Estimated by a model fitted to DFT

ML-predicted HSE06 gives the nearest-neighbour configuration of Sn at a site normally held by In and Zn substituting for In in CuAu-type InGaAs2 (an ordered alloy) a binding energy (positive if they attract) (between neutral defects) of 0.88 eV.
ML-predicted HSE gives N on Ge's site next to interstitial vanadium (V, which isn't a vacancy) in diamond-cubic Ge (space group Fd-3m) a binding energy (positive if they attract) (between neutral defects) of 2.12 eV.
ML-estimated HSE06 gives a Fe atom at an interstitial site next to a H atom at an interstitial site in SiGe, ordered as zinc blende (the real alloy is random) a pair binding energy (Fe_i(+1) + H_i(-1) → Fe_i–H_i(0)) of 0.95 eV.
ML-HSE06 gives the 1NN complex of the H_i defect with Ta occupying one Ti site in anatase TiO2 a binding energy (positive if they attract) (Fermi level at the conduction band's bottom) of -0.15 eV.
estimated HSE06 predicts that the As_In substitutional defect paired with Ge at a site normally held by Ga at nearest-neighbour distance in crystalline InGaZnO4, with Ga and Zn ordered in rows has an association energy for As_In(+2) + Ge_Ga(+1) → As_In–Ge_Ga(+3) of -0.54 eV.
ML-HSE06 gives K on the Si site paired with an extra, interstitial Na atom in α-quartz SiO2 (space group P3221) a binding energy (attraction positive) for K_Si(-2) + Na_i(+1) → K_Si–Na_i(-1) of 2.94 eV.
ML-estimated HSE06 gives a vacancy on the Si site paired with a Mn_i interstitial in silicon a Fermi-level-dependent binding energy at the valence band's top of 1.87 eV.
ML-estimated HSE06 predicts that the Ga-on-Hf substitution paired with Sc substituting for Zr at nearest-neighbour distance in Hf0.5Zr0.5O2 in hafnia's polar orthorhombic form, with Hf and Zr in alternate (001) planes has a binding energy (positive if they attract) (Ga_Hf(-3) + Sc_Zr(-1) → Ga_Hf–Sc_Zr(-4)) of -0.3 eV.
estimated HSE06 predicts that I on N's site next to interstitial O in wurtzite GaN has a binding energy (positive if they attract) (Fermi level at the conduction band's bottom) of 1.91 eV.
ML-predicted HSE06 predicts that a complex of a single Sc atom replacing Mg and the In_Mg substitutional defect at nearest-neighbour separation in MgO (space group Fm-3m) has a neutral complex dissociation energy of 0.4 eV.
ML-estimated HSE06 gives the N_i defect immediately neighbouring the N interstitial in monoclinic HfO2 a fixed-charge binding energy (q = -6) of -1.05 eV.
surrogate HSE06 gives Y on the Ga sublattice adjacent to Si substituting for Ga in beta-Ga2O3 a binding energy when E_F lies at mid-gap of 0.1 eV.
ML-estimated HSE06 gives the Y_C-V_C complex in 3C-SiC a pair binding energy at total charge 0 of 2.93 eV.
ML-estimated HSE06 gives a single Nb atom replacing W immediately neighbouring an extra Co atom between lattice sites in 2H-WSe2 (space group P63/mmc) a charge-neutral pair binding energy of 1.82 eV.
ML-predicted HSE06 predicts that substitutional Zr on the Si sublattice beside Ga at a Si site in β-Si3N4 has a binding energy (positive if they attract) (Ga_Si(0) + Zr_Si(0) → Ga_Si–Zr_Si(0)) of 0.08 eV.
ML-HSE06 gives Mg on Sn's site next to Ta on Sn's site in rutile SnO2 a binding energy for all-neutral constituents of 2.85 eV.
ML-estimated HSE06 gives Si on Al's site next to interstitial Be in corundum (Al2O3) a fixed-charge binding energy (q = -3) of 2.13 eV.
ML-HSE06 predicts that Se replacing a N atom paired with a Co interstitial in h-BN has a binding energy (positive if they attract) (Se_N(+1) + Co_i(+2) → Se_N–Co_i(+3)) of -1.89 eV.
estimated HSE06 gives the Cd_Al-V_Al pair in zinc-blende AlAs a complex binding energy, Cd_Al(-1) + v_Al(+1) → Cd_Al–v_Al(0) of 0.64 eV.
ML-HSE06 gives one Si atom in place of a host C atom and interstitial C side by side in diamond (C) an association energy for Si_C(0) + C_i(-2) → Si_C–C_i(-2) of 2.79 eV.
estimated HSE06 gives Ti on Zn's site next to interstitial Li in wurtzite ZnO a binding energy of the pair in charge state +1 of -0.36 eV.
estimated HSE06 predicts that a tellurium atom occupying a phosphorus site beside a tantalum atom occupying a gallium site in zinc-blende GaP has a binding energy in the neutral charge state of 0.82 eV.
ML-estimated HSE06 predicts that Al on Cu's site next to Ge on Cu's site in Cu2O (space group Pn-3m) has an equilibrium binding energy at the valence band's top of -1.39 eV.
estimated HSE06 predicts that the Li_Zr-N_O complex in monoclinic ZrO2 has a stabilization energy of the pair in Li_Zr(-1) + N_O(+3) → Li_Zr–N_O(+2) of 4.01 eV.
ML-predicted HSE06 predicts that the 1NN complex of Si on the Cd sublattice with Mn at a site normally held by Cd in zinc-blende CdTe has a binding energy (positive if they attract) (Fermi level at mid-gap) of 0.19 eV.
surrogate HSE06 predicts that the first-neighbour pair formed by one As atom in place of a host Ge atom and Ta at a site normally held by Ge in rutile GeO2 has a pair binding energy (As_Ge(-1) + Ta_Ge(+1) → As_Ge–Ta_Ge(0)) of 0.96 eV.
ML-estimated HSE06 gives P on Al's site next to Se on N's site in wurtzite AlN (space group P63mc) an association energy for P_Al(-2) + Se_N(+1) → P_Al–Se_N(-1) of 2.5 eV.
ML-HSE06 predicts that a complex of B substituting for Zr and the O_Si substitutional defect at nearest-neighbour separation in zircon, ZrSiO4 has a binding energy (positive if they attract) (between neutral defects) of 2.58 eV.
surrogate HSE06 predicts that the 1NN complex of the Ni_In substitutional defect with an interstitial H atom in bixbyite In2O3 has a pair binding energy (Ni_In(-1) + H_i(+1) → Ni_In–H_i(0)) of 0.97 eV.
estimated HSE06 gives an extra Fe atom between lattice sites and one Al atom in place of a host Hf atom on neighbouring sites in HfSiO4 (space group I41/amd) a neutral-state association energy of 4.57 eV.
ML-HSE06 gives the first-neighbour pair formed by the Hf_Ga substitutional defect and the As vacancy in zinc-blende GaAs a binding energy (positive if they attract) (Fermi level at the conduction band's bottom) of 1.11 eV.